Rough figures, taken from calculations and perturbed at random

formula  symmetry  case  functional  remark  binding energy (positive if they attract) (Fermi level at the host's own trapped hole's level) [eV]
monoclinic HfO2  P21/c  Mg at a site normally held by Hf next to one Li atom in an interstitial position  approximate HSE06  the host may rearrange around Mg_Hf–Li_i(+1); the host may rearrange around Mg_Hf(+2)  0